crystal, symmetry, theory, conduction spin splitting [meV]
Mg₈Cd₈O₁₅Se, P1, ML-r2SCAN with spin–orbit coupling, 0.0
C9H19ClAs2O2Se2Si, Pc, ML-r2SCAN with spin–orbit coupling, 1.3
Mg₅(AsO₄)₃Cl, P6₃/m, ML-r2SCAN with spin–orbit coupling, 0.0
C₁₄H₁₄Br₂NbO₄, C2/c, ML-r2SCAN with spin–orbit coupling, 0.0